Surrogate-model predictions

Task: estimate the ML-predicted r²SCAN+rVV10 result for the ZrO2-terminated BaZrO₃ (001) (cubic perovskite type)/CoAl (110) interface (remark: this method failed a lab check: a work of adhesion's change between two substrates).
Answer: work of separation 1.25 J/m²

Q: What does ML-predicted r²SCAN+rVV10 give for Im-3m Cs(111) on I4/mcm Ta2Ni(110)?
A: The work of separation is 0.88 J/m².

Q: What does ML-predicted r²SCAN+rVV10 give for I41md TaAs(001) on Pm-3m TiRe(110)?
A: The work of separation is 5 J/m².

Q: What does ML-predicted r²SCAN+rVV10 give for the TbZn (100) [Pm3̄m]/KO (110) [Cmce] interface (remark: this method failed a lab check: work of separation)?
A: The work of separation is 2.75 J/m².

Task: estimate the ML-predicted r²SCAN+rVV10 result for the HfIr₃ (110) [Pm3̄m]/BaWO₄ (001) [I4₁/a] interface (remark: this method failed a lab check: work of separation).
Answer: work of separation 1.14 J/m²

Q: What does ML-predicted r²SCAN+rVV10 give for the Ho (0001) [P6₃/mmc]/TbZn (100) [Pm3̄m] interface?
A: The work of separation is 2.56 J/m².

Task: estimate the ML-predicted r²SCAN+rVV10 result for the SrBiO₃ (010) [P2₁/c]/TiS₃ (001) [P2₁/m] interface.
Answer: work of separation 0.9 J/m²

Q: What does ML-predicted r²SCAN+rVV10 give for the Bi₂O₃ (1̄01) (bismite type)/W (110) interface (remark: this method failed a lab check: a work of adhesion's change between two substrates)?
A: The work of separation is 2.14 J/m².

Q: What does ML-predicted r²SCAN+rVV10 give for the YbIn (100) [Pm3̄m]/SrSn (010) [Cmcm] interface?
A: The work of separation is 1.19 J/m².

Q: What does ML-predicted r²SCAN+rVV10 give for the HfTe₅ (010) [Cmcm]/Cu₂S (102) [P4₃2₁2] interface (remark: this method failed a lab check: work of separation)?
A: The work of separation is 0.44 J/m².

Q: What does ML-predicted r²SCAN+rVV10 give for Pnma Cr3C2(100) on Fd-3m Ge(110) (remark: this method failed a lab check: work of separation)?
A: The work of separation is 3.22 J/m².

Q: What does ML-predicted r²SCAN+rVV10 give for the Ag (111) [Fm3̄m]/HfS₂ (0001) [P3̄m1] interface (remark: this method failed a lab check: work of separation)?
A: The work of separation is 0.66 J/m².

Q: What does ML-predicted r²SCAN+rVV10 give for the Hf₂Ge (101) [I4/mcm]/Nb₃Au (100) [Pm3̄n] interface?
A: The work of separation is 3.96 J/m².

Q: What does ML-predicted r²SCAN+rVV10 give for P42/nmc Nb4O5(101) on P6/mmm SrPd5(10-10)?
A: The work of separation is 2.75 J/m².

Task: estimate the ML-predicted r²SCAN+rVV10 result for the Pt (111) [Fm3̄m]/Nb₃B₄ (001) [Immm] interface.
Answer: work of separation 5.4 J/m²

Task: estimate the ML-predicted r²SCAN+rVV10 result for the TiGe₂ (010) [Fddd]/Co (111) [Fm3̄m] interface.
Answer: work of separation 3.28 J/m²

Q: What does ML-predicted r²SCAN+rVV10 give for the Bi (011̄2) [R3̄m]/NiSi (011) [Pnma] interface?
A: The work of separation is 1.33 J/m².

Q: What does ML-predicted r²SCAN+rVV10 give for Pm-3m YMg(110) on F-43m AlP(110) (remark: this method failed a lab check: work of separation)?
A: The work of separation is 2.25 J/m².

Q: What does ML-predicted r²SCAN+rVV10 give for the Pd₃Sn (100) [Pm3̄m]/ErSb (100) [Fm3̄m] interface?
A: The work of separation is 2.53 J/m².

Task: estimate the ML-predicted r²SCAN+rVV10 result for P4mm PbTiO3(100) on R-3m Sb2Te3(0001).
Answer: work of separation 0.36 J/m²

Q: What does ML-predicted r²SCAN+rVV10 give for Pnma CaTiO3(010) on F-43m AlP(100)?
A: The work of separation is 1.91 J/m².

Task: estimate the ML-predicted r²SCAN+rVV10 result for Im-3m Fe(110) on Pm-3n V3Si(100).
Answer: work of separation 4.85 J/m²

Q: What does ML-predicted r²SCAN+rVV10 give for the CuAu₃ (100) [Pm3̄m]/MgAu (100) [Pm3̄m] interface?
A: The work of separation is 2.72 J/m².

Task: estimate the ML-predicted r²SCAN+rVV10 result for the AlP (111)A [F4̄3m]/SmSI (0001) [R3̄m] interface.
Answer: work of separation 0.45 J/m²